Learned estimates of DFT results:

Mn3OCl5 (Cmmm) was studied in ML-r2SCAN+U, where its estimated bandgap equals 1.27 eV.